ML estimates for real and hypothetical materials (not simulated directly):

| compound | space group | method | ε_1 at 633 nm |
|---|---|---|---|
| monoclinic SrLaNi4 | Cm, no. 8 | ML-DFT-r2SCAN | -0.5 |
| monoclinic KTlSb | P21/m, no. 11 | ML-r2SCAN+rVV10 | 9.6 |
| orthorhombic Na3Ba2YbBi3 | Amm2, no. 38 | ML-r2SCAN+rVV10 | 13.1 |
| Pd4ZnSi | Pnma | ML-DFT-r2SCAN | -5.4 |
| tetragonal VNi6Pd | P4/mmm, no. 123 | ML-DFT-r2SCAN | -19.8 |
| HfCo2Au | Fm-3m | ML-DFT-r2SCAN | 1.3 |
| tetragonal TaNi2Al3 | P4/mmm, no. 123 | ML-DFT-r2SCAN | -2.6 |
| rhombohedral Li2Pd2Ge | R-3m, no. 166 | ML-DFT-r2SCAN | -8.2 |